Calculated results with some random noise added

approximate HSE06 hybrid DFT predicts that Hf on the Zr site neighboring Nb on the Zr site in monoclinic zirconium(IV) oxide (space group #14) has a binding energy of the complex (> 0 is attractive) for Hf_Zr× + Nb_Zr• → (Hf_Zr-Nb_Zr)• of -0.18 eV.

approximate HSE06 hybrid DFT predicts that Ge on the Si site neighboring a H interstitial in 4H-carborundum has a binding energy of the complex (> 0 is attractive) for p-type limit, EF = Ev of 0.01 eV.

approximate HSE06 hybrid DFT gives La on Hf's site next to La on Zr's site in HfZrO4 (space group Pc) (an ordered alloy) a binding energy of the complex (> 0 is attractive) for neutral pair from neutral constituents of 1.4 eV.

approximate HSE06 hybrid DFT gives N on O's site next to a vacancy of O in InGaZnO4 (space group P2/m) (an ordered alloy) (remark: N_O–v_O(+6) may not be converged; N_O(+4) may not be converged) a binding energy of the complex (> 0 is attractive) for N_O•••• + V_O•• → (N_O-V_O)•••••• of -1.72 eV.

approximate HSE06 hybrid DFT gives F on the O site neighboring N on the O site in alpha-quartz germanium(IV) oxide (space group #152) (remark: F_O–N_O(+1) has rearranged away from the named sites) a binding energy of the complex (> 0 is attractive) for F_O• + N_O× → (F_O-N_O)• of 0.63 eV.

approximate HSE06 hybrid DFT predicts that an oxygen divacancy in alpha-aluminum(III) oxide (space group #167) has a binding energy of the complex (> 0 is attractive) for V_O′ + V_O× → (V_O-V_O)′ of 1.26 eV.

approximate HSE06 hybrid DFT predicts that La on the Hf site neighboring Si on the Hf site in ferroelectric orthorhombic hafnium(IV) oxide has a binding energy of the complex (> 0 is attractive) for EF = Ev + Eg/2 of 0.62 eV.

approximate HSE06 hybrid DFT predicts that As on the N site neighboring Sc on the Ga site in wurtzite gallium mononitride has a binding energy of the complex (> 0 is attractive) for As_N× + Sc_Ga× → (As_N-Sc_Ga)× of -0.04 eV.

approximate HSE06 hybrid DFT predicts that substitutional Al neighboring substitutional P in diamond-cubic germanium (space group #227) has a binding energy of the complex (> 0 is attractive) for p-type limit, EF = Ev of 1.08 eV.

approximate HSE06 hybrid DFT gives Al on the Si site neighboring a H interstitial in alpha-quartz silicon(IV) oxide (remark: Al_Si–H_i(-2) is lower with its parts further apart) a binding energy of the complex (> 0 is attractive) for Al_Si′ + Hᵢ′ → (Al_Si-Hᵢ)′′ of -1.16 eV.

approximate HSE06 hybrid DFT predicts that F on the O site neighboring N on the O site in bixbyite diindium trioxide (space group #206) has a binding energy of the complex (> 0 is attractive) for F_O• + N_O• → (F_O-N_O)•• of -0.36 eV.

approximate HSE06 hybrid DFT predicts that Al on Si's site next to interstitial Fe in diamond cubic Si (space group Fd-3m) has a binding energy of the complex (> 0 is attractive) for neutral pair from neutral constituents of 1.18 eV.

approximate HSE06 hybrid DFT predicts that F on the O site neighboring Sr on the La site in A-lanthanum sesquioxide has a binding energy of the complex (> 0 is attractive) for n-type limit, EF = Ec of -0.06 eV.

approximate HSE06 hybrid DFT gives Si on Ga's site next to a vacancy of As in zinc-blende GaAs (space group F-43m) (remark: Si_Ga–v_As can rearrange into a lower defect; v_As can rearrange into a lower defect) a binding energy of the complex (> 0 is attractive) for Si_Ga• + V_As′ → (Si_Ga-V_As)× of 0.06 eV.

approximate HSE06 hybrid DFT predicts that a F interstitial neighboring an O interstitial in zinc-blende Si₀.₅Ge₀.₅ (modeled as an ordered alloy) (remark: F_i(+1) can rearrange into a lower defect; F_i can rearrange into a lower defect) has a binding energy of the complex (> 0 is attractive) for Fᵢ• + Oᵢ× → (Fᵢ-Oᵢ)• of 1.1 eV.

approximate HSE06 hybrid DFT gives Si on C's site next to Sn on C's site in C (space group Fd-3m) a binding energy of the complex (> 0 is attractive) for Si_C× + Sn_C× + h⁺ → (Si_C-Sn_C)• of -2.27 eV.

approximate HSE06 hybrid DFT predicts that B on the Al site neighboring Ca on the Al site in wurtzite aluminium nitride has a binding energy of the complex (> 0 is attractive) for p-type limit, EF = Ev of 0.28 eV.

approximate HSE06 hybrid DFT predicts that Si on Ga's site next to Ti on Ga's site in beta-Ga2O3 (space group C2/m) has a binding energy of the complex (> 0 is attractive) for Si_Ga• + Ti_Ga× → (Si_Ga-Ti_Ga)• of 0.2 eV.

approximate HSE06 hybrid DFT gives Ca on the La site neighboring a vacancy on the O sublattice in rhombohedral lanthanum aluminium oxide (space group #167) a binding energy of the complex (> 0 is attractive) for n-type limit, EF = Ec of 0.15 eV.

approximate HSE06 hybrid DFT predicts that a beryllium–oxygen divacancy in wurtzite beryllium monoxide has a binding energy of the complex (> 0 is attractive) for V_Be′ + V_O•• → (V_Be-V_O)• of 2.61 eV.

approximate HSE06 hybrid DFT gives C on the Si site neighboring Hf on the Si site in β-trisilicon tetranitride a binding energy of the complex (> 0 is attractive) for neutral pair from neutral constituents of 0.95 eV.

approximate HSE06 hybrid DFT gives Sb on the Sn site neighboring a vacancy on the Sn sublattice in rutile tin(IV) oxide (space group #136) (remark: the host may rearrange around Sb_Sn–v_Sn(0); Sb_Sn–v_Sn can rearrange into a lower defect; v_Sn(0) can rearrange into a lower defect; the host may rearrange around v_Sn(0); v_Sn can rearrange into a lower defect) a binding energy of the complex (> 0 is attractive) for neutral pair from neutral constituents of 1.93 eV.